Estimates, from a fitted model

compound | ML-estimated bulk modulus B [GPa]
H3C7Br2N3ClF2: 9.4
Ti3Si0.62Ge0.38C2: 174
HfN0.7455C0.2485: 272
Cs6CdO4 [P63mc]: 24.8
BaNaMg2F7: 66
K3H6In [R-3]: 15.9
EuMnS3: 66
KLaZn2S4: 41.3